Task: estimate the ML-r2SCAN result for amorphous Al57Ti28La15 oxide (remark: a learned potential made the glass).
Answer: static k value 16

Task: estimate the ML-r2SCAN result for a-Bi-Zr-O (cation ratio Bi:Zr = 64:36) (remark: a learned potential made the glass).
Answer: static k value 25

Q: What does ML-r2SCAN give for a-Na-Ge-O (cation ratio Na:Ge = 59:41) (remark: a learned potential made the glass)?
A: The static k value is 8.

Task: estimate the ML-r2SCAN result for a-Y-Zn-O (cation ratio Y:Zn = 60:40) (remark: a learned potential made the glass).
Answer: static k value 17

Task: estimate the ML-r2SCAN result for a-Te-Ge-Sb-Se (25 at.% Ge, 22 at.% Sb and 12 at.% Se, balance Te) (remark: a learned potential made the glass).
Answer: static k value 37

Task: estimate the ML-r2SCAN result for amorphous N72Si28 oxide (remark: a learned potential made the glass).
Answer: static k value 6.1

Task: estimate the ML-r2SCAN result for a-Se-P-Ge (10 at.% P and 9 at.% Ge, balance Se) (remark: a learned potential made the glass).
Answer: static k value 9

Task: estimate the ML-r2SCAN result for a-Si16.6Zr11.9Mg11.9Al2.1O28.8N28.8 (remark: a learned potential made the glass).
Answer: static k value 14

Task: estimate the ML-r2SCAN result for a-(La0.57Al0.43)2O3 (remark: a learned potential made the glass).
Answer: static k value 19

Task: estimate the ML-r2SCAN result for a-SiN0.25 (mass density 2.395 g cm⁻³) (remark: a learned potential made the glass).
Answer: static k value 16

Task: estimate the ML-r2SCAN result for a-In-Te-O (cation ratio In:Te = 93:7) (remark: a learned potential made the glass).
Answer: static k value 16

Q: What does ML-r2SCAN give for amorphous Hf52Sc48 oxide (remark: a learned potential made the glass)?
A: The static k value is 20.

Task: estimate the ML-r2SCAN result for a-Zn-Mg-Sn-Ga-O (cation ratio Zn:Mg:Sn:Ga = 54:23:13:10) (remark: a learned potential made the glass).
Answer: static k value 12

Task: estimate the ML-r2SCAN result for a-Te-In-Ge (28 at.% In and 21 at.% Ge, balance Te) (remark: a learned potential made the glass).
Answer: static k value 26

Task: estimate the ML-r2SCAN result for amorphous Hf56La44 oxynitride with 72% N (remark: a learned potential made the glass).
Answer: static k value 26

Q: What does ML-r2SCAN give for amorphous Hf47Ti31Al22 oxide (remark: a learned potential made the glass)?
A: The static k value is 19.

Task: estimate the ML-r2SCAN result for a-Al25Hf17.3O28.8N28.8 (remark: a learned potential made the glass).
Answer: static k value 15

Task: estimate the ML-r2SCAN result for a-Al-Hf-Y-O (cation ratio Al:Hf:Y = 69:24:7) (remark: a learned potential made the glass).
Answer: static k value 12

Task: estimate the ML-r2SCAN result for amorphous Si72P28 oxynitride with 50% N (remark: a learned potential made the glass).
Answer: static k value 6.2

Q: What does ML-r2SCAN give for amorphous La61Sc39 oxide (remark: a learned potential made the glass)?
A: The static k value is 24.

Q: What does ML-r2SCAN give for a-Zn-Mg-Zr-O (cation ratio Zn:Mg:Zr = 55:35:10) (remark: a learned potential made the glass)?
A: The static k value is 13.

Task: estimate the ML-r2SCAN result for a-P17Ba15.4Ti8.1O29.7N29.7 (remark: a learned potential made the glass).
Answer: static k value 14

Q: What does ML-r2SCAN give for a-In-Si-W-O (cation ratio In:Si:W = 84:11:5) (remark: a learned potential made the glass)?
A: The static k value is 15.

Q: What does ML-r2SCAN give for amorphous Te70Zr15Nb15 oxide (remark: a learned potential made the glass)?
A: The static k value is 22.